At the ML-r2SCAN with HSE06 band edges level, a Cr<sub>3</sub>Ga/Si(110) Schottky junction (remark: this method failed a lab check) shows an n-type SBH of 0.43 eV.
At the ML-DD-RSH-CAM level, Cs on S's site in CsNdS2 [R-3m] (remark: further charges may be stable; 4f levels left out) shows a (0/−) defect level above the top of the valence band of 3.50 eV.
At the ML-r2SCAN level, La<sub>2</sub>Au<sub>3</sub>Sb [Fmmm] shows an estimated band gap of 0.00 eV.
At the ML-r2SCAN+rVV10 level, BaAcGaS4 [P-1] shows an electron effective mass of 0.69 m_0.
According to ML-r2SCAN, a neutral oxygen vacancy (VO) in Na<sub>4</sub>Dy<sub>3</sub>YSi<sub>3</sub>GeO<sub>16</sub> [P-1] (under oxygen-rich conditions) has a formation enthalpy of 4.38 eV.
According to ML-r2SCAN, Sc<sub>15</sub>Al<sub>4</sub>Ga<sub>6</sub>Sn<sub>21</sub>Ge<sub>14</sub> [P-42m] has a Drude plasma energy ħΩ_p of 3.72 eV.
According to an ML model of the study of adsorption in HSE06+D4 (starting from r2SCAN's structures), the Fe<sub>2</sub>PtCu (103) surface [Pmmn] has a sulfur adsorption energy E<sub>ads</sub> at the HSE06-D4 level of -2.14 eV.
According to ML-r2SCAN+rVV10, Ia-3 Lu2O3(110) on P-4m2 Ga2AsP(100) [zincblende (110)] (remark: this method failed a lab check) has an ideal work of separation (W<sub>sep</sub>) of 1.13 J/m2.
According to ML-r2SCAN, Mg<sub>2</sub>Ir<sub>3</sub>Ru<sub>10</sub>O<sub>25</sub> [P222<sub>1</sub>] has a modulus of rigidity of 89 GPa.
According to ML-r2SCAN, Pa<sub>3</sub>Ni<sub>10</sub>Pt<sub>13</sub> [Pm-3m] has an estimated band gap of 0.00 eV.
According to ML-r2SCAN+rVV10, the Sr<sub>4</sub>SeS<sub>3</sub> (100) surface [P4/mmm] (from the bulk band edges) has an E<sub>vac</sub> − E<sub>VBM</sub> of 4.88 eV.
At the ML-r2SCAN level, a neutral oxygen vacancy (VO) in Fr<sub>5</sub>PuO<sub>6</sub> [P-1] (under oxygen-rich conditions) shows a formation enthalpy of 3.07 eV.